| Crystal | Space group | Method | Result |
|---|---|---|---|
| film of Pd(111) on MgSiN₂(100) | - | ML-r2SCAN+rVV10 with HSE06 band edges | n-type Schottky barrier height 3.62 eV |
| Ca4ZnO5 | I4/m | ML-r²SCAN | compression modulus 125 GPa |